N13Na2 in R-3m, No. 166
functional: ML-r²SCAN
phonon-limited resistivity at 300 K: 78 μΩ cm

W3Mo2Tc3 in Pmmm, No. 47
functional: ML-r²SCAN
phonon-limited resistivity at 300 K: 12.8 μΩ cm

PtTa3S6 in P6322
functional: ML-GGA-PBEsol
phonon-limited resistivity at 300 K: 91 μΩ cm

Sr2PtGe3 in P6/mmm
functional: ML-r²SCAN
phonon-limited resistivity at 300 K: 37.2 μΩ cm